A fitted model's guesses for real and hypothetical materials (not first-principles results).

BaYGe$_{2}$ (Pmm2)
functional: ML-r2SCAN, quasi-harmonic to first order
mean linear thermal expansion at 300 K by r2SCAN: 13.8 10⁻⁶/K

NbNi$_{7}$ (Im$\bar{3}$m)
functional: ML-r²SCAN
mean linear thermal expansion at 300 K: 10.3 ppm/K

Ti3ZnRh2 (Cmcm)
functional: ML-r²SCAN
mean linear thermal expansion at 300 K: 9.5 ppm/K

Ba$_{11}$W$_{4}$O$_{23}$ (P1)
functional: ML-r2SCAN, quasi-harmonic to first order
mean linear thermal expansion at 300 K by r2SCAN: 11.9 10⁻⁶/K

LiReO$_{4}$ (Cmcm)
functional: ML-r²SCAN
mean linear thermal expansion at 300 K: 24.6 ppm/K

Ba8Sn3GeO16 (Cmm2)
functional: ML-r²SCAN
mean linear thermal expansion at 300 K: 11.0 ppm/K

Zr$_{3}$CuTe$_{6}$O$_{19}$ (Pmm2)
functional: ML-r2SCAN, quasi-harmonic to first order
mean linear thermal expansion at 300 K by r2SCAN: 7.2 10⁻⁶/K

SbSi$_{3}$ (P$\bar{4}$m2)
functional: ML-r²SCAN
mean linear thermal expansion at 300 K: 4.4 ppm/K

Li$_{3}$Tb$_{2}$Ta$_{3}$O$_{12}$ (P$\bar{6}$m2)
functional: ML-r2SCAN, quasi-harmonic to first order
mean linear thermal expansion at 300 K by r2SCAN: 8.6 10⁻⁶/K

PdO2 (Fm-3m)
functional: ML-r²SCAN
mean linear thermal expansion at 300 K: 5.9 ppm/K

Pa$_{4}$Mo$_{4}$P$_{6}$Se$_{6}$O$_{45}$ (P$\bar{3}$m1)
functional: ML-r²SCAN
mean linear thermal expansion at 300 K: 5.3 ppm/K

In$_{2}$Ge$_{3}$Ru$_{4}$O$_{10}$ (C2/m)
functional: ML-r²SCAN
mean linear thermal expansion at 300 K: 5.9 ppm/K

V$_{4}$Rh$_{2}$Al (Fd$\bar{3}$m)
functional: ML-r2SCAN, quasi-harmonic to first order
mean linear thermal expansion at 300 K by r2SCAN: 7.5 10⁻⁶/K

Fe$_{2}$CoB$_{2}$ (Immm)
functional: ML-r2SCAN, quasi-harmonic to first order
mean linear thermal expansion at 300 K by r2SCAN: 8.6 10⁻⁶/K

Hf$_{12}$W$_{7}$N$_{14}$ (Pmm2)
functional: ML-r²SCAN
mean linear thermal expansion at 300 K: 5.4 ppm/K

HfTa$_{2}$Co$_{2}$CuInGa$_{2}$ (P3m1)
functional: ML-r2SCAN, quasi-harmonic to first order
mean linear thermal expansion at 300 K by r2SCAN: 7.8 10⁻⁶/K

LiAc$_{3}$Mg$_{3}$Cu (P4/mmm)
functional: ML-r2SCAN, quasi-harmonic to first order
mean linear thermal expansion at 300 K by r2SCAN: 17.6 10⁻⁶/K

Os4ZnAl6Si (Pbcn)
functional: ML-r2SCAN, quasi-harmonic to first order
mean linear thermal expansion at 300 K by r2SCAN: 6.9 10⁻⁶/K

BaBRuRh$_{3}$ (I$\bar{4}$m2)
functional: ML-r²SCAN
mean linear thermal expansion at 300 K: 9.8 ppm/K

Mg$_{2}$PN$_{3}$ (Cmc2$_{1}$)
functional: ML-r²SCAN
mean linear thermal expansion at 300 K: 5.4 ppm/K

BaCa$_{2}$Bi$_{3}$Pd$_{3}$Pt$_{6}$ (Pm)
functional: ML-r2SCAN, quasi-harmonic to first order
mean linear thermal expansion at 300 K by r2SCAN: 13.3 10⁻⁶/K

Sc$_{10}$Ga$_{2}$B$_{2}$C (Imm2)
functional: ML-r2SCAN, quasi-harmonic to first order
mean linear thermal expansion at 300 K by r2SCAN: 9.1 10⁻⁶/K

YHfTa2Fe2Ge3 (P4mm)
functional: ML-r²SCAN
mean linear thermal expansion at 300 K: 7.9 ppm/K

Mn$_{3}$Fe$_{20}$B$_{6}$ (Fm$\bar{3}$m)
functional: ML-r2SCAN, quasi-harmonic to first order
mean linear thermal expansion at 300 K by r2SCAN: 11.5 10⁻⁶/K